{"compound": "non-crystalline Si–Ta–La–O (15.7 at.% Si, 10.5 at.% Ta, 6.5 at.% La and 67.3 at.% O)", "method": "ML-r²SCAN", "remark": "a learned potential made the glass", "per-atom formation energy [eV per atom]": -3.10}
{"compound": "non-crystalline GaAsTeSe (atomic ratio Ga:As:Te:Se = 34:4:27:35)", "method": "ML-r2SCAN+D3", "remark": "a learned potential made the glass", "per-atom formation energy [eV per atom]": -0.36}
{"compound": "non-crystalline AlGaAsTeSe (atomic ratio Al:Ga:As:Te:Se = 8:7:16:12:57)", "method": "ML-r2SCAN+D3", "remark": "a learned potential made the glass", "per-atom formation energy [eV per atom]": -0.22}
{"compound": "non-crystalline Sn–Y–O–N (33.9 at.% Sn, 3 at.% Y, 44.8 at.% O and 18.3 at.% N)", "method": "ML-r²SCAN", "remark": "a learned potential made the glass", "per-atom formation energy [eV per atom]": -1.37}
{"compound": "amorphous As32Si17Se51", "method": "ML-r2SCAN+D3", "remark": "a learned potential made the glass", "per-atom formation energy [eV per atom]": -0.17}
{"compound": "non-crystalline Ga–Y–Ti–O (19.1 at.% Ga, 10.3 at.% Y, 8.8 at.% Ti and 61.8 at.% O)", "method": "ML-r²SCAN", "remark": "a learned potential made the glass", "per-atom formation energy [eV per atom]": -2.87}
{"compound": "amorphous Se54Sr34La12 oxide", "method": "ML-r²SCAN", "remark": "a learned potential made the glass", "per-atom formation energy [eV per atom]": -2.27}
{"compound": "amorphous Pb25Si75", "method": "ML-r2SCAN+D3", "remark": "a learned potential made the glass", "per-atom formation energy [eV per atom]": -0.30}
{"compound": "non-crystalline SiS (atomic ratio Si:S = 55:45)", "method": "ML-r2SCAN+D3", "remark": "a learned potential made the glass", "per-atom formation energy [eV per atom]": -0.39}
{"compound": "non-crystalline GaGeAsTeSe (atomic ratio Ga:Ge:As:Te:Se = 8:15:7:22:48)", "method": "ML-r2SCAN+D3", "remark": "a learned potential made the glass", "per-atom formation energy [eV per atom]": -0.15}
{"compound": "amorphous Ta47As43Y10 oxide", "method": "ML-r²SCAN", "remark": "a learned potential made the glass", "per-atom formation energy [eV per atom]": -2.59}
{"compound": "amorphous As71S29", "method": "ML-r2SCAN+D3", "remark": "a learned potential made the glass", "per-atom formation energy [eV per atom]": 0.05}